Estimates for ideal, clean interfaces

Formula & Functional & Remark & W_sep [J/m²] \\
\hline
Pm-3m HoHg(110) on a Cmc2_1 Ge2ON2(010) substrate & ML-r2SCAN+rVV10 & this method failed a lab check: work of separation & 3.2 \\
P6_3/mcm Y5Ge3(0001) on a R-3m Ca2AsI(0001) substrate & ML-r2SCAN+rVV10 & this method failed a lab check: work of separation & 0.6 \\
Pnma LaInO3(100) on Pnnm InS(100) & ML-r2SCAN+rVV10 & - & 0.7 \\
I-42m V3S(101) on a P6_3/mmc Ta3AlC2(0001) substrate & ML-r2SCAN+rVV10 & - & 4.3 \\
Ima2 Ca2Al2O5(010) on a Pnnm RuAs2(010) substrate & ML-r2SCAN+rVV10 & - & 1.2 \\
Cmcm ZrSi(010) on I4/mcm CuAl2(101) & ML-r2SCAN+rVV10 & - & 2.5 \\
P-3m1 Sc2C(01-11) on Fm-3m Cu(100) & ML-r2SCAN+rVV10 & - & 2.6 \\
Fdd2 PtF4(100) on a P4_12_12 SiO2(101) substrate & ML-r2SCAN+rVV10 & - & 2.4 \\
P6/mmm YCu5(10-10) on Fm-3m LiI(100) & ML-r2SCAN+rVV10 & this method failed a lab check: work of separation & 0.6 \\
Pm-3m ZrRu(111) on a Fd-3m Ge(100) substrate & ML-r2SCAN+rVV10 & this method failed a lab check: work of separation & 3.9 \\
Pm-3m Ti3AlN(111) on a Fm-3m Pt(111) substrate & ML-r2SCAN+rVV10 & - & 5.9 \\
R-3m TlErS2(0001) on a R-3m Ba2NF(01-12) substrate & ML-r2SCAN+rVV10 & - & 1.1 \\
R-3 CaSnO3(01-12) on Fm-3m NaBr(110) & ML-r2SCAN+rVV10 & - & 0.6 \\
P-6m2 ZrTe(11-20) on a F-43m ZnS(111)B substrate & ML-r2SCAN+rVV10 & this method failed a lab check: work of separation & 1.4 \\
C2/c Cu6Sn5(001) on a Pbca PdS2(001) substrate & ML-r2SCAN+rVV10 & this method failed a lab check: work of separation & 0.7 \\
P6_3/mmc Ru(0001) on a Pnma BaCu2Se2(001) substrate & ML-r2SCAN+rVV10 & this method failed a lab check: work of separation & 2.7 \\